Surrogate-model predictions

We ran ML-estimated r²SCAN+rVV10 on P42/mnm RuO2(101) on Fm-3m Co(111) and found that its work of separation (WoS) is 3 J/m2.

When titanium(10-10) [P6_3/mmc] on Pt5Se4(001) [P2_1/c] is calculated with ML-estimated r²SCAN+rVV10, the work of separation (WoS) is 3.6 J/m2.